These calculated values have been blurred a little, so none is exact.

This section concerns a solid solution of vanadium in iridium at a temperature of 850 K, whose solute segregation energy at the strongest trapping site in approximate r²SCAN is about -0.2 eV.
Entry for F as an interstitial at the interface of GaAs on Ge(110) (1.46×10¹⁴ per cm²): approximate HSE E(impurity in GaAs) − E(impurity in Ge) = -0.2 eV.
The predicted barrier height for holes going from the bottom layer to the top layer for monolayer In2Se3-oct stacked on monolayer PtO₂ (remark: this method failed a lab check: barrier for holes), using approximate r²SCAN+rVV10 with HSE06 band edges, is -1.02 eV.
Applied to I4/mcm Mo5Si3(101) on P4/ncc Sr3SiO5(110) (remark: this method failed a lab check: work of separation), approximate r²SCAN+rVV10 gives the ideal work of separation as 1.66 J/m^2.
Result for He migration by the interstitial mechanism in AlAs (F-43m, zinc-blende, charge 0), approximate HSE level, barrier to long-range migration in three dimensions: 0.9 eV.
Turning to the complex formed by a Ta atom occupying a Hf lattice site and an Al atom occupying a Zr lattice site in ordered Hf₀.₅Zr₀.₅O₂ (#7, ordered alloy phase) (remark: some electrons of Al_Zr–Ta_Hf(-4) may be the host's own; some electrons of Ta_Hf(-3) may be the host's own), the approximate r²SCAN binding energy ((Al_Zr–Ta_Hf)′′′′ from Al_Zr′ + Ta_Hf′′′, energy released on pairing) amounts to -0.04 eV.
